Approximate values from a learned model for known or invented materials (not simulated directly).

* Hf2Ti4Ir8Pb3 [P3m1]: ML-r2SCAN modulus of rigidity 60 GPa
* orthorhombic Ba2LuAuO5 [Cmc21]: ML-r2SCAN modulus of rigidity 34 GPa